Estimated by a model fitted to DFT

Calculations on S on Si's site next to interstitial Mn in diamond cubic Si (Fd-3m) with ML-predicted HSE06 (remark: shallow levels aren't counted) yield a trap level Et − Ev (+/0) of 1.03 eV.
Calculations on Mg_Hf-Si_Hf in zircon-type hafnium orthosilicate with ML-predicted HSE06 (remark: shallow levels aren't counted) yield a trap level Et − Ev (2-/3-) of 5.79 eV.
With estimated HSE06, we obtain for Mn_In-Te_O in c-indium(III) oxide (remark: shallow levels aren't counted) a trap level Et − Ev (2+/0) of 1.5 eV.
With ML-HSE06, we obtain for C_i-F_i in α-quartz silicon dioxide (remark: shallow levels aren't counted) a trap level Et − Ev (+/0) of 3.56 eV.
With estimated HSE06, we obtain for Se on Ge's site next to interstitial vanadium (V, which isn't a vacancy) in diamond-cubic Ge (Fd-3m) (remark: shallow levels aren't counted) a trap level Et − Ev (3+/2+) of 0.04 eV.
With ML-estimated HSE06, we obtain for Mg_Al-Zn_La in rhombohedral LAO (#167) (remark: shallow levels aren't counted) a trap level Et − Ev (-/2-) of 0.83 eV.
With estimated HSE06, we obtain for Al on Si's site next to I on Si's site in 4H-SiC (P63mc) (remark: shallow levels aren't counted) a trap level Et − Ev (2+/+) of 1.47 eV.
With ML-HSE06, we obtain for Mg_Ga-Y_Ga in wurtzite gallium(III) nitride (remark: shallow levels aren't counted) a trap level Et − Ev (0/-) of 0.21 eV.
Calculations on C_O-Fe_i in β-gallium(III) oxide with ML-predicted HSE06 (remark: shallow levels aren't counted) yield a trap level Et − Ev (+/0) of 2.91 eV.
Calculations on B on Zn's site next to a vacancy of Zn in ZnTe (F-43m) with ML-HSE06 (remark: shallow levels aren't counted) yield a trap level Et − Ev (+/0) of 0.08 eV.
With ML-HSE06, we obtain for N_As-P_Ga in zinc blende gallium(III) arsenide (remark: shallow levels aren't counted) a trap level Et − Ev (+/0) of 0.38 eV.
With ML-predicted HSE06, we obtain for interstitial N next to interstitial Ni in monoclinic HfO2 (P21/c) (remark: shallow levels aren't counted) a trap level Et − Ev (-/2-) of 3.62 eV.
With ML-HSE06, we obtain for O_N-Cr_i in sinoite (disilicon dinitride oxide) (remark: shallow levels aren't counted) a trap level Et − Ev (0/-) of 4.23 eV.
Calculations on V_S-Be_i in zinc blende ZnS with surrogate HSE06 (remark: shallow levels aren't counted) yield a trap level Et − Ev (2+/0) of 2.07 eV.
With ML-HSE06, we obtain for Br_O-F_O in θ-aluminum oxide (#12) (remark: shallow levels aren't counted) a trap level Et − Ev (0/2-) of 6.51 eV.
Calculations on Ti on Ga's site next to interstitial Sb in zinc-blende GaSb (F-43m) with ML-predicted HSE06 (remark: shallow levels aren't counted) yield a trap level Et − Ev (2+/+) of 0.13 eV.